Estimated by a model fitted to DFT

Crystal, Space group, Case, Method, Remark, Result
zinc-blende BN, -, complex of a Sn_B substitution and a K interstitial, estimated HSE06, -, binding energy of the -1 complex 1.52 eV
wurtzite GaN, -, Ni interstitial beside a Cu interstitial, surrogate HSE06, -, stabilization energy of the pair in Cu_i(+1) + Ni_i(+1) → Cu_i–Ni_i(+2) -0.18 eV
polar orthorhombic HfO2, Pca21, complex of fluorine at an oxygen site and a chromium atom at an interstitial site, ML-predicted HSE06, -, binding energy of the complex formed via F_O(-1) + Cr_i(-2) → F_O–Cr_i(-3) 0.85 eV
α-Al2O3, -, nearest-neighbor pair of Si on the O site and Cl in place of one O atom, ML-estimated HSE06, shallow levels aren't counted, energy of the +3/+1 transition above the valence band top 2.7 eV